Predictions of a model fitted to DFT for materials that may not exist.

At the ML-r²SCAN level, ScZr10Ba3N9O12 (space group P-42m) shows a shear modulus G of 67 GPa. At the ML-r²SCAN level, InF2 (space group C2/m) shows an effective mass of electrons of 0.58 m_e. According to ML-HSE06, Ga7Al2Li3Sb6As4 (space group P2) has an estimated Eg of 1.15 eV. According to ML-HSE06, N(Te) in InTe (space group R3m) (remark: further charges may be stable) has a (0/1-) thermodynamic transition level above the valence band edge of 0.06 eV. According to ML-r²SCAN, SnAl2Sb(103) surface (space group Pmmn) has a WF of 4.36 eV. According to ML-r2SCAN+rVV10, dilute-limit Al incorporation in Sb (space group R-3m) has an E_sol relative to the pure solute element of 0.34 eV. According to ML-HSE06 on a learned potential's paths, migration of the aluminum interstitial in Al3SmAs4 (space group P-43m) (ion charge: 3, path: the easiest) has an activation energy for migration of 0.90 eV. According to ML-r2SCAN+rVV10, amorphous Zr80Ni20 oxide (remark: a learned potential made the glass) has a Young's modulus of elasticity of 136 GPa. At the ML-r2SCAN+rVV10 level, bilayer Nb2Te (remark: this method failed a lab check) shows an interlayer separation energy of 0.520 J m-2. According to ML-r2SCAN+rVV10 with HSE06 band edges, the orthorhombic HfSi2(010)/cubic RbI(100) interface (remark: this method failed a lab check) has a Schottky barrier Φn of 0.99 eV. At the ML-r²SCAN level, CaYCu2PtRh2 (space group Imm2) shows a shear modulus G of 48.0 GPa. At the ML-r²SCAN level, Al3Rh2Mg2 (space group C2/m) shows a shear modulus G of 53 GPa. At the ML-HSE06 level, MnPSe3 (space group R-3) shows an estimated Eg of 2.44 eV. According to ML-r²SCAN, Au4Ga4Zn5Mg10La (space group I4/mcm) has an E_f of -0.38 eV/atom. At the ML-r²SCAN level, Bi dissolved in Ti at 850 K shows a grain boundary segregation free energy of -0.37 eV. According to ML-r²SCAN, dilute-limit La incorporation in Ir (space group Fm-3m) has an E_sol relative to the pure solute element of 1.77 eV. According to ML-r²SCAN, Pt5Pd4Ir5Cd4Mg2(001) surface (space group Cmmm) has a specific surface energy of 1.33 J m-2. According to ML-r2SCAN+rVV10, Sn2Sb2Se5 in bilayer form (remark: this method failed a lab check) has an interlayer separation energy of 0.324 J m-2. At the ML-HSE06 level, Hg30AgGdSe8S24 (space group Cm) shows an estimated Eg of 0.36 eV. At the ML-r2SCAN+rVV10 level, Pnnm NiSb2(101) on Pna21 ZnSiN2(010) (remark: this method failed a lab check) shows a work of interfacial separation of 1.08 J m-2. At the ML-r²SCAN level, Cd2Sc (space group P63/mmc) shows a room-temperature resistivity of 41.2 μΩ cm. According to ML-r2SCAN+U+rVV10, Fe2MnRbBr8 (space group P-1) has an effective mass of electrons of 12.6 m_e. At the ML-r2SCAN+rVV10 with HSE06 band edges level, the CsCl-type YbPd(110)/orthorhombic BaPdS2(110) interface (remark: this method failed a lab check) shows a Schottky barrier Φn of -0.12 eV. According to ML-r2SCAN with hybrid band edges, Ta0.6Sc0.4O2.1 deposited on GaN (remark: a learned potential made the glass; this method failed a lab check) has a conduction-band offset ΔEc (Ta0.6Sc0.4O2.1 relative to GaN) of 1.56 eV.